Pt27Re4Al2Nb2Ta (space group P-6m2) / ML-r²SCAN / spectral reflectance R(λ) at 650 nm 59.1 %
Bi2CdCrScMgO8 (space group P-1) / ML-r²SCAN+U / ΔE to next VB (same spin) 0.052 eV
In3CoCa2 (space group P63/mmc) / ML-r²SCAN / density of electronic states at εF 0.412 per eV per atom
junction between AlAsSb (Sb content 25%) and GaAsSb (Sb content 50%) on a (001) InP0.5625Sb0.4375 substrate / ML-HSE06 + SOC / estimated band gap of the second layer 0.291 eV
ReSr3H7 (space group P-421c) / ML-r²SCAN / estimated volume deformation potential of the band gap aV -0.36 eV
ordered MgAl0.5Ga0.5CuSe3 (space group P-1) / ML-r²SCAN+rVV10 / effective electron mass in the c direction 0.203 m_e
Co87Zr6P7 metallic glass / ML-r²SCAN (remark: a learned potential made the glass) / mean coordination 12.4
Cs6K2Cd4GeIr3O16 (space group P3) / ML-HSE06 + SOC / electron DOS mass mde 7.3 m_e
CoAl(110) on HfGeO4(001) (scheelite structure) / ML-r²SCAN+rVV10 (remark: this method failed a lab check) / effective work of adhesion min(W_sep, 2γ_metal) 1.40 J/m²
Cu2MoO5 (space group C2) / ML-r²SCAN / largest energy harvesting figure of merit e31,f²/ε 2.03 GPa
Al2YSr6 (space group C2/m) / ML-r²SCAN / elastic constant C11 33 GPa
CuZrNSe (space group R-3m) / ML-r²SCAN + SOC / spin-orbit-induced spin splitting in the valence band 0.00 meV
Cu(111) on top of Ni3Se2(01-12) / ML-r²SCAN+rVV10 / shortest interfacial contact distance 2.34 Å
MnKRb2O4 (space group P21/m), (100) surface plane / ML-r²SCAN+U / tensile surface stress τ averaged over in-plane directions 0.22 N/m
Co4Mn6CaGe3 (space group Pm-3) / ML-r²SCAN / P-wave velocity VP 5.26 km s⁻¹
GaAuMg2 (space group P4/mmm) / ML-r²SCAN / reflectivity at the bottom of the spectral dip 63.9 %
Bi3FeMg2F24 (space group C2) / ML-r²SCAN+rVV10 / estimated direct-gap volume deformation potential aV 0.81 eV
ULaRb2Te4 (space group P2/m) / ML-r²SCAN and r²SCAN+rVV10 / ionic part of the relative permittivity 5.5
VAlLa2O6 (space group C2/m) / ML-r²SCAN / sound velocity vT (shear mode) 3.66 km s⁻¹
Ni3Tb2B6 (space group Cmmm) / ML-r²SCAN / density of electronic states at εF 0.326 per eV per atom
NdAlO3 (space group P4/mmm) / ML-r²SCAN / mh (∥ ab) 1.25 m_e
Nb3CrS6 (space group P6322) / ML-r²SCAN / average sound velocity 4.20 km s⁻¹
GaPd2La (space group P63/mmc) / ML-r²SCAN / E_coh per atom 4.61 eV per atom
Al3Mn5Li2 (space group R-3m) / ML-r²SCAN / imaginary part of the dielectric constant due to interband transitions at 2 eV 16.3
La4Y3Si6Ag4Pt3Rh5 (space group P4/nmm) / ML-r²SCAN / absorptance averaged over the solar spectrum in the opaque limit 47.0 %
Al9Ga2La (space group R-3m) / ML-r²SCAN / sound velocity vT (shear mode) 2.38 km s⁻¹
Sr4Mn3Zn4Ir (space group P-6m2) / ML-r²SCAN / density of electronic states at εF 0.525 per eV per atom
Ba5Al6O14 (space group P21/c), K on Ba's site, in the growth that favours it most / ML-r²SCAN with HSE06 band edges (remark: further charges may be stable) / formation energy at the VBM for charge state -1 2.64 eV
BiZnBe2Sb (space group Cmc21) / ML-r²SCAN+rVV10 and r²SCAN / maximum d33 over all directions 5.9 pC/N
VPt4SiSb2 (space group I4/mcm) / ML-r²SCAN / P-wave velocity VP 3.96 km s⁻¹
ScNaO2 (space group I41/amd) / ML-HSE06 / birefringence Δn 0.055
La2Ni2Ga (space group C2/c) / ML-r²SCAN / color coordinate L* 80.0